LaMg2 in Fd-3m by ML-r2SCAN meta-GGA -> predicted bandgap energy 0.00 eV
YMgInAs in Pmmm by ML-r2SCAN meta-GGA -> predicted bandgap energy 0.00 eV
Ba3SrI8 in I4/mmm by ML-r2SCAN+rVV10 -> predicted bandgap energy 3.74 eV
tetragonal Mn₂CuAl in P4/mmm by ML-r2SCAN+rVV10 -> predicted bandgap energy 0.00 eV
tetragonal Yb₃Ag₄Br₂F₈ in I4/mmm by ML-r2SCAN meta-GGA -> predicted bandgap energy 0.00 eV
orthorhombic La₁₂TiSb₁₅Pd₂ in Pmma by ML-r2SCAN+rVV10 -> predicted bandgap energy 0.00 eV
monoclinic WS₄ in P2₁ by ML-r2SCAN+rVV10 -> predicted bandgap energy 1.21 eV
monoclinic VAgPO₅ in C2/m by ML-r2SCAN meta-GGA -> predicted bandgap energy 0.43 eV
monoclinic Mg₃AlSb₃ in P2 by ML-r2SCAN+rVV10 -> predicted bandgap energy 0.71 eV
tetragonal Sr₅Sc₄HgTe₁₂ in I4̄2d by ML-r2SCAN meta-GGA -> predicted bandgap energy 1.11 eV
trigonal YLu₂Po₃ in P3̄m1 by ML-r2SCAN+rVV10 -> predicted bandgap energy 0.00 eV
monoclinic Na₅CrNi₃O₉ in C2 by ML-r2SCAN+U -> predicted bandgap energy 0.59 eV
triclinic Ca₆TiMo₃O₁₂ in P1 by ML-r2SCAN+U -> predicted bandgap energy 1.92 eV
hexagonal Zr₆CoGe₂ in P6̄2m by ML-r2SCAN meta-GGA -> predicted bandgap energy 0.00 eV
trigonal Zn₅O(OH)₈ in P3̄m1 by ML-r2SCAN+rVV10 -> predicted bandgap energy 2.58 eV
orthorhombic YMnWO₆ in Pna2₁ by ML-r2SCAN meta-GGA -> predicted bandgap energy 1.00 eV